Estimated by a model fitted to DFT

compound	theory	remark	result
Pn-3m SiC2N4(110) on I-42d CuAlS2(110)	ML-r²SCAN+rVV10	-	work of interfacial separation 0.45 J/m2
BaSnF6(01-12) on a BaTe(100) substrate	ML-r²SCAN+rVV10	-	work of interfacial separation 0.42 J/m2
PdTe2(0001) on a ScNi2(111) substrate	ML-r²SCAN+rVV10	-	work of interfacial separation 2.68 J/m2
I-43d Cu15Si4(110) on Im-3m W(110)	ML-r²SCAN+rVV10	-	work of interfacial separation 4.22 J/m2
Cs2TeCl6(110) on a BiSe2(100) substrate	ML-r²SCAN+rVV10	-	work of interfacial separation 0.27 J/m2
VFeSb(110) on an AgCuS(010) substrate	ML-r²SCAN+rVV10	-	work of interfacial separation 2 J/m2
rock-salt NbN(100) on a Sr2Ru3O10(10-1) substrate	ML-r²SCAN+rVV10	-	work of interfacial separation 3.38 J/m2
V3Sn(100) on a Ca4As2O(001) substrate	ML-r²SCAN+rVV10	this method failed a lab check: work of separation	work of interfacial separation 1.37 J/m2
I4/mcm CuAl2(211) on P63/mmc Ta2GaC(0001)	ML-r²SCAN+rVV10	-	work of interfacial separation 4.07 J/m2
Ba2PdF6(100) on a Ba3P4(100) substrate	ML-r²SCAN+rVV10	-	work of interfacial separation 1.61 J/m2
Ag(111) on top of Y2SiO5(−111) (X2 oxyorthosilicate type)	ML-r²SCAN+rVV10	this method failed a lab check: a work of adhesion's change between two substrates	work of separation (WoS) 0.8 J/m2
Ni3P(110) on a LaPb3(111) substrate	ML-r²SCAN+rVV10	-	work of interfacial separation 1.88 J/m2
YGa2(10-11) on a BaZnF4(110) substrate	ML-r²SCAN+rVV10	this method failed a lab check: work of separation	work of interfacial separation 1.14 J/m2
P63/mmc Re(0001) on Pm-3m Pd3Sn(100)	ML-r²SCAN+rVV10	-	work of interfacial separation 4.25 J/m2
Li(100) on a Th2N2Te(101) substrate	ML-r²SCAN+rVV10	this method failed a lab check: work of separation	work of interfacial separation 1.1 J/m2
LaOBr(001) on a CsAu(100) substrate	ML-r²SCAN+rVV10	-	work of interfacial separation 0.38 J/m2
ZrSiSe(001) on an AlN(10-10) substrate	ML-r²SCAN+rVV10	this method failed a lab check: work of separation	work of interfacial separation 0.52 J/m2
TiAl(101) on top of YVO4(100) (zircon type)	ML-r²SCAN+rVV10	this method failed a lab check: a work of adhesion's change between two substrates	work of separation (WoS) 1.6 J/m2
VFeSb(100) on a LiI(110) substrate	ML-r²SCAN+rVV10	-	work of interfacial separation 0.67 J/m2
Ti5Si4(001) on a MoSi2(001) substrate	ML-r²SCAN+rVV10	-	work of interfacial separation 3.57 J/m2
CoSi2(110) on a ZrW2(110) substrate	ML-r²SCAN+rVV10	-	work of interfacial separation 5.12 J/m2
ZrGe2(010) on an Ag(100) substrate	ML-r²SCAN+rVV10	-	work of interfacial separation 2.25 J/m2
P63/mmc Zr(10-11) on P63/mmc MnAs(10-11)	ML-r²SCAN+rVV10	-	work of interfacial separation 3.54 J/m2
rock-salt NbN(100) on a NbRh3(100) substrate	ML-r²SCAN+rVV10	-	work of interfacial separation 3.36 J/m2